Estimated by a model fitted to DFT

According to ML-HSE06, the Ta_Hf-Cu_i complex in ferroelectric orthorhombic HfO2 (remark: shallow levels aren't counted) has a ε(-1/-2) − E_V of 5.12 eV.